{"compound": "Ho3SnC", "space_group": "Pm-3m", "system": "(100) surface plane", "method": "ML-r2SCAN+rVV10", "surface energy γ [J m-2]": 1.28}
{"compound": "Ag2ZnSiS4", "space_group": "Pmn21", "system": "(110) surface", "method": "an ML model of the study of adsorption in HSE06 (starting from r2SCAN's structures)", "ΔE_ads(CO) at the HSE06 level [eV]": -0.26}
{"compound": "Sc2Cr3Ga5", "space_group": "Cmc2_1", "method": "ML-r²SCAN", "bare plasma frequency ωpl [eV]": 1.80}
{"compound": "amorphous Ge9Ga10Se81", "method": "ML-HSE", "remark": "a learned potential made the glass", "predicted band gap (tail states excluded) [eV]": 2.04}
{"compound": "amorphous Si41Zr34Ir25 oxide", "method": "ML-r2SCAN+rVV10", "remark": "a learned potential made the glass", "modulus of elasticity in tension [GPa]": 82}
{"compound": "amorphous As21Se50Ta29", "method": "ML-r2SCAN+rVV10", "remark": "a learned potential made the glass", "ΔE_form [eV atom⁻¹]": -0.59}
{"compound": "Sr3In2PbN4", "space_group": "P2_1/m", "system": "(10-1) surface plane, from the bulk band edges", "method": "ML-HSE", "VBM depth below vacuum [eV]": 3.57}
{"compound": "TaPt3/GaSb(001) contact", "method": "ML-r²SCAN", "energy per unit interface area [J m-2]": 0.65}